Approximate values: calculated results with some random noise added.

We report the approximate r2SCAN most negative segregation energy for Sn in Pt at 700 K as -0.50 eV.
Within the approximate r2SCAN approximation, the most negative segregation energy for S in Ag at 500 K takes the value about -0.5 eV.
If you need the most negative segregation energy for F in Pt at 600 K, approximate r2SCAN gives -0.53 eV.
For technetium in copper at 500 K, we find the approximate r2SCAN most negative segregation energy to be -0.3 eV.
Evaluating the most negative segregation energy for ruthenium in aluminum at 750 K with approximate r2SCAN gives about -0.54 eV.
We consider chlorine in titanium at 800 K, for which the approximate r2SCAN most negative segregation energy is -0.3 eV.
For the most negative segregation energy of gallium in copper at 550 K, approximate r2SCAN yields -0.12 eV.
In this work, the most negative segregation energy for Rh in Cu at 750 K at the approximate r2SCAN level is about -0.24 eV.
In approximate r2SCAN, the most negative segregation energy associated with strontium in palladium at 400 K is -1.79 eV.
If you need the most negative segregation energy for zirconium in molybdenum at 500 K, approximate r2SCAN gives -1.25 eV.
Approximate r2SCAN predicts the most negative segregation energy for hydrogen in tantalum at 500 K to be -0.37 eV.
The most negative segregation energy obtained with approximate r2SCAN for Tl in Ir at 500 K is about -1.93 eV.
Checked the approximate r2SCAN most negative segregation energy for boron in cobalt at 700 K and got -2.48 eV.
Result for tellurium in nickel at 800 K, approximate r2SCAN level, most negative segregation energy: about -1.25 eV.
The approximate r2SCAN prediction for the most negative segregation energy of indium in rhodium at 500 K is -0.74 eV.
In this work, the most negative segregation energy for W in Ti at 650 K at the approximate r2SCAN level is -0.71 eV.
The short answer is that the approximate r2SCAN most negative segregation energy for magnesium in copper at 400 K is -0.7 eV.
With the approximate r2SCAN functional, the most negative segregation energy for hafnium in aluminum at 650 K works out to -0.6 eV.
